Calculated results with some random noise added

When Hf on Zr's site next to Nb on Zr's site in monoclinic ZrO2 (P21/c) is calculated with approximate hybrid DFT (HSE06), the E(0/1-) - E_VBM is 4.15 eV.